# Properties predicted by machine learning for real and hypothetical materials

Compound, Functional, Remark, Valence offset (film less substrate) [eV]
film of WO3 (001) on GdNbO4 (110), ML-r2SCAN+rVV10 with HSE06 band edges, 4f levels left out, -1.45
film of MgB9N (0001) on Si (111), ML-r2SCAN+rVV10 with HSE06 band edges, -, -0.62
"film of CdTe (110) on Ba4Ta2O9 (0001), lattice match 2", ML-r2SCAN+rVV10 with HSE06 band edges, -, 1.15
film of NaMgF3 (001) on orthorhombic perovskite BaTiO3 (100), ML-r2SCAN+rVV10 with HSE06 band edges, -, -3.10
Pbcm TlF(100) on I-42d CuAlS2(110), ML-r2SCAN+rVV10 with HSE06 band edges, -, -0.01
film of MgAl2O4 (111) on Ca2Si (100), ML-r2SCAN+rVV10 with HSE06 band edges, -, -4.81
film of KAuO2 (010) on AlAs (100), ML-r2SCAN+rVV10 with HSE06 band edges, -, -0.40
film of Ba2In2O5 (100) on ScAlN2 (110) [wurtzite (10-10)], ML-r2SCAN+rVV10 with HSE06 band edges, -, 0.25